formula  symmetry  system  method  remark  result
Ra3SrIr2O9  P-3m1  -  ML-DFT (r2SCAN)  -  predicted energy gap 0.00 eV
Hf2B  Pbcn, No. 60  (121) surface  ML-DFT (LDA)  -  vacuum work function 4.08 eV
KBiP2S6  P21  -  ML-DFT (r2SCAN)  -  static dielectric constant ε0 14.7
Ba4As2O  I4/mmm, No. 139  Vac_O  ML-DD-RSH-CAM  further charges may be stable  trap level Et − Ev (1+/0) 1.54 eV
Cs2Bi2S3F2  C2/m  -  ML-r2SCAN+rVV10  -  predicted energy gap 1.74 eV
NaMgF3  Pnma  (100) surface  ML-DFT (r2SCAN)  -  IP 8.53 eV
BaThFe4P4  I-4m2, No. 119  -  ML-r2SCAN+D4  -  shear modulus G 50 GPa
CaMg3SiH4  I41/a, No. 88  Cu_Mg  ML-DD-RSH-CAM  further charges may be stable  acceptor ionization energy (0/1-) 0.73 eV
tungsten diselenide  P63/mmc, No. 194  Se_W  ML-hybrid DFT (HSE06)  further charges may be stable  acceptor ionization energy (0/1-) 0.84 eV
Ce2Mn3Bi9Sb2  R-3m, No. 166  -  ML-r2SCAN+rVV10  -  predicted energy gap 0.00 eV
Ra2ZnIn2GaAs3Se3  Pmm2, No. 25  -  ML-DFT (r2SCAN)  -  shear modulus G 23.8 GPa
VGe2/3C-SiC(110) interface  -  -  ML-r2SCAN with HSE06 band edges  this method failed a lab check  Ec − EF at the interface 0.53 eV
Sr6ZnSb2  C2/m, No. 12  -  ML-r2SCAN+rVV10  -  predicted energy gap 0.00 eV
CsZn2(BO3)Cl2  R32, No. 155  -  ML-DFT (r2SCAN)  -  predicted energy gap 4.62 eV
amorphous As59N30Ti11 oxide  -  -  ML-r2SCAN with HSE06's shift  a learned potential made the glass; this method failed a lab check  predicted optical band gap (Tauc) 4.18 eV
a-Nb2O5-Ga2O3 (molar ratio 65:35)  -  -  ML-DFT (r2SCAN)  a learned potential made the glass  static k value 16.6